These calculated values have been blurred a little, so none is exact

Within approximate HSE06, P_{Ge}–Va_{Ge} in diamond-cubic germanium (space group Fd3̄m) is found to have an E_b (energy released on pairing) for E_F at the VBM of 0.46 eV. In_{Ga}–Li_{Ga} in monoclinic gallium(III) oxide was studied in approximate HSE06 (remark: the host may rearrange around In_Ga–Li_Ga(+2)), where its E_b (energy released on pairing) for Fermi level at the host's own trapped hole's level equals 0.62 eV. Sn migration by the vacancy mechanism in La2O3 (space group P-3m1) (hexagonal, on La's site, paired with a vacancy of La, charge -2) was studied in approximate r2SCAN, where its migration barrier in the (0 0 1) plane equals 1.12 eV. Al_{Y}–Al_{Y} in cubic yttria (space group Ia3̄) was studied in approximate HSE06 (remark: the host may rearrange around Al_Y–Al_Y(+2)), where its double donor level (2+/+) above E_v equals 0.75 eV. Mg_{Si} in α-quartz silicon dioxide (space group P3₂21) was studied in approximate HSE06 (remark: the host may rearrange around Mg_Si(+1); a lower state of Mg_Si(+1) may be missing; the host may rearrange around Mg_Si(0)), where its donor level (+/0) above E_v equals 1.39 eV. Be on Ga's site next to Cu on Ga's site in zinc-blende GaAs (space group F-43m) was studied in approximate HSE06, where its E_b (energy released on pairing) for Be_{Ga}[-] + Cu_{Ga}[0] + h⁺ → (Be_{Ga}-Cu_{Ga})[0] equals 0.18 eV. Within approximate HSE06, Mn_{Ga}–Va_{Ga} in wurtzite gallium(III) nitride is found to have a triple acceptor level (2-/3-) above E_v of 2.59 eV. Within approximate HSE06, Si_{Hf}–Liᵢ in m-hafnia is found to have an E_b (energy released on pairing) for Fermi level at the host's own trapped hole's level of 0.58 eV. C_{O}–N_{O} in alpha-aluminum oxide was studied in approximate HSE06, where its E_b (energy released on pairing) for C_{O}[-] + N_{O}[-] → (C_{O}-N_{O})[2-] equals -0.25 eV. Within approximate HSE06, Ag_{Zn}–Si_{Zn} in B4 zinc(II) oxide is found to have an E_b (energy released on pairing) for Ag_{Zn}[0] + Si_{Zn}[2+] → (Ag_{Zn}-Si_{Zn})[2+] of 0.6 eV. Within approximate r2SCAN, diffusion of interstitial B in fcc gold (space group Fm3̄m) is found to have an E_m (3D) of 0.37 eV. Within approximate HSE06, diffusion of interstitial vanadium in rutile stannic oxide (space group P4₂/mnm) (4+ charge state, unpaired electrons: 1) is found to have a migration energy barrier along the [0 0 1] direction of 1.07 eV.